Machine-learning estimates, not calculations

rhombohedral PdCoO$_2$(01$\bar{1}$2) on a hexagonal YGa$_2$(10$\bar{1}$1) substrate by surrogate r²SCAN+rVV10 → work of separation 2.3 J/m²
orthorhombic ScSi(010) on a cubic InP(110) substrate by surrogate r²SCAN+rVV10 (remark: this method failed a lab check: work of separation) → work of separation 1.5 J/m²